{"compound": "Sr2TaO3N", "space_group": "Cmcm", "system": "(0 1 0)-oriented surface", "method": "ML-r2SCAN", "ionization energy [eV]": 3.17}
{"compound": "MgPt3Ga2", "space_group": "P6/mmm", "method": "ML-HSE06", "predicted band gap [eV]": 0.00}